# A fitted model's guesses for known or invented materials

the KNbO3/SrxCa1−xZrO3 (x = 0.5) heterojunction grown on BaSnO3(001) was studied in an ML model of a dielectric-dependent hybrid + SOC (remark: this method failed a lab check), where its ΔEv (KNbO3 relative to Sr0.5Ca0.5ZrO3) equals 0.7 eV. non-crystalline hafnium tantalum magnesium oxide (Ta/(Hf+Ta+Mg) = 0.38, Mg/(Hf+Ta+Mg) = 0.17) was studied in ML-r²SCAN with HSE06's shift (remark: a learned potential made the glass; this method failed a lab check), where its estimated Tauc bandgap Eg equals 5.0 eV. Within ML-r²SCAN, non-crystalline SiTaLaON (24.6 at.% Si, 7.8 at.% Ta, 4.8 at.% La, 36.4 at.% O and 26.4 at.% N) (remark: a learned potential made the glass) is found to have a static relative permittivity εr of 11. Sb_Pb in Pb2Mn5O12 (P-1) was studied in ML-HSE (remark: further charges may be stable), where its acceptor ionization energy (−1/0) equals 2.0 eV. Within an ML model of a dielectric-dependent hybrid + SOC, the BaxPb1−xHfO3 (x = 0.5)/PbHfxGe1−xO3 (x = 0.5) heterojunction grown on LaScO3(001) (remark: this method failed a lab check) is found to have a ΔEv (Ba0.5Pb0.5HfO3 relative to PbHf0.5Ge0.5O3) of -0.2 eV. the AlxGa1−xAs (x = 0.4375)/AlAs heterojunction grown on InP(110) was studied in ML-HSE06 + SOC (remark: this method failed a lab check), where its ΔEv (Al0.4375Ga0.5625As relative to AlAs) equals 0.3 eV. RbAgScBr5 (C2/c) was studied in ML-r²SCAN+rVV10, where its effective hole mass equals 2.3 m_e. hexagonal SrPd5(10-10)/monoclinic HfSe3(001) was studied in ML-r²SCAN+rVV10 (remark: this method failed a lab check), where its work of interfacial separation equals 1.6 J/m^2. ScInIrO6 (P321) was studied in ML-r²SCAN, where its estimated energy gap equals 0.7 eV. Within ML-r²SCAN with HSE06's shift, amorphous Sn22Te64S14 (remark: a learned potential made the glass; this method failed a lab check) is found to have an estimated Tauc bandgap Eg of 0.4 eV. Within an ML model of a dielectric-dependent hybrid + SOC, NaTaO3/SrHfO3 on BiScO3(001) (remark: this method failed a lab check) is found to have a ΔEc (SrHfO3 relative to NaTaO3) of 2.0 eV. Zn3Ga2Se6 (R3) was studied in ML-r²SCAN and r²SCAN+rVV10, where its low-frequency dielectric constant equals 10. Within ML-r²SCAN on a learned potential's paths, N migration by the vacancy mechanism in Hf3N4 (Pnma) (charge: -3, path: the easiest) is found to have a migration barrier of 1.7 eV. Within ML-r²SCAN, Hf in Pt at 650 K is found to have a ΔG_seg at grain boundaries of 0.0 eV. the amorphous Al2O3–largely disordered IrMg interface, with 2 interfacial O atoms per nm² was studied in ML-r²SCAN (remark: a learned potential made the glass; this method failed a lab check), where its effective work function of the metal on the dielectric equals 4.0 eV. Within ML-r²SCAN, SrCaGeO4 (P21/m) is found to have an effective hole mass of 3 m_e.